Estimates, from a fitted model

Columns: ML-estimated photoelectric threshold [electron-volts]; ML-estimated thermal conductivity [W/(cm K)]; ML-estimated Debye temperature θ_D [K]; ML-estimated band gap energy [eV]; ML-estimated mean atomic volume [Å³/atom]
CaSiP2: 5.5 0.077 383 2.1 21.2
EuZn3As3 (Pnma): 4.4 0.0206 267 0.9 21.7
IF (iodine monofluoride): 7.5 0.0121 138 2.2 25.2
K$_3$I$_9$Sb$_2$: 5.9 0.00337 119 2.0 43.7
H$_3$SbS$_3$: 6.3 0.0116 195 3.0 17.89
Tl2SnS2: 4.7 0.0061 135 1.2 27.2
In$_{0.9}$Ga$_{0.1}$N: 5.8 0.323 400 1.1 14.98
CsK0.5Rb1.5Sb: 2.1 0.00458 134 1.0 42.9
Cd$_5$Rb$_2$Sb$_4$: 3.8 0.0086 143 0.41 31.5
SnMgH$_5$I$_3$N$_2$: 5.5 0.0098 159 2.5 21.1
GaCdK$_4$As$_3$: 2.9 0.0100 204 1.0 30.0
Ge3Te2Se: 5.0 0.0107 214 0.63 25.8
NdAgS2: 6.1 0.0101 249 2.2 22.3
ZrS$_{0.71}$Se$_{1.29}$: 6.4 0.057 233 1.3 24.2
Pb$_3$Ca$_2$Sr$_3$S$_2$O$_{17}$: 7.6 0.0138 342 3.0 13.95
Se$_{0.99}$O$_{0.01}$ (No. 152): 5.8 0.0130 151 1.9 27.2
SrBr$_2$O$_2$: 6.9 0.0107 202 3.3 21.7
Sn$_{0.6975}$Ti$_{0.2325}$O$_2$: 8.7 0.187 593 3.6 11.45
Hg$_2$Sm$_2$S$_5$: 6.5 0.0090 204 2.1 24.0
Eu$_6$Rb$_8$Ge$_5$O$_{20}$: 3.6 0.0198 272 2.6 18.23
MoI$_6$: 6.1 0.0090 106 0.8 38.2
KNiH3N2: 3.6 0.0286 342 2.6 11.85
InAlNa$_4$Cs$_2$As$_4$: 2.2 0.0088 213 1.1 28.1
BeSmSeF: 4.5 0.0403 318 1.8 17.07
MnI: 5.6 0.0172 151 3.1 29.2
SnAg$_2$SrS$_4$: 6.2 0.0063 196 1.6 23.6
AuRbSeBr$_2$: 6.0 0.00408 116 2.0 32.1
Ti$_4$H$_2$O$_3$F$_6$: 4.7 0.0262 437 1.4 11.30
CeC$_6$N$_9$: 6.5 0.055 333 3.5 14.43
GeO (germanium monoxide): 5.7 0.064 380 2.0 15.04
AlSe (aluminum monoselenide): 5.9 0.143 243 2.3 24.3
Os$_{0.95}$Ru$_{0.05}$O$_2$: 5.7 0.358 460 0.68 10.72